Source of all values: a machine-learned model estimating the named method's output, not calculations or measurements. Some random noise has been added.

Note on interstitial zirconium at the plane of contact between VGe2 and SiGe (100) (remark: an idealized interface): interface segregation energy (lowest-energy interface site minus semiconductor bulk site) with estimated r2SCAN is -3.1 eV.
Turning to an extra chlorine atom between lattice sites at an interface site in the Re/Ge (110) stack (remark: an idealized interface), the estimated r2SCAN best-site segregation energy amounts to about -3.4 eV.
For the dopant segregation energy (best interface site relative to the semiconductor interior, negative if the interface is preferred) for boron substituting for Si at the junction of TiSi and SiGe (110) (remark: an idealized interface), the estimated r2SCAN value is about -1.77 eV.
The estimated r2SCAN data give the solute segregation energy (energy with the dopant at its preferred interface site less that with it in the semiconductor) for aluminum substituting for Si at the buried interface of SrSi (relaxed from COD 1538529)-covered Si (110) (remark: an idealized interface) as -1.6 eV.
At the estimated r2SCAN level, the bulk-to-interface segregation energy for the niobium interstitial at the interface that SiGe (110) forms with Zr5Ge3 (Mn5Si3 type) (remark: an idealized interface) is -1.60 eV.
Estimated r2SCAN predicts the interface segregation energy (referenced to the dopant inside the semiconductor, negative if the best interface site attracts it) for nitrogen on a host lattice site at the interface of SiGe (100) with an overlayer of Al (remark: an idealized interface) to be about -0.84 eV.
We report the estimated r2SCAN best-site segregation energy (interface minus semiconductor interior) for the hydrogen interstitial placed at the Hf3Si2-on-Si (111) interface (remark: an idealized interface) as -2.0 eV.
The dopant segregation energy (best interface site relative to the semiconductor interior, negative if the interface is preferred) that estimated r2SCAN assigns to the Pd_i defect at the plane of contact between IrGa and Si (111) (remark: an idealized interface) is -1.1 eV.
The entry for the Tm/SiGe (110) heterointerface hosting one aluminum atom in place of a host Si atom (remark: an idealized interface) records the estimated r2SCAN segregation energy per dopant atom as -0.9 eV.
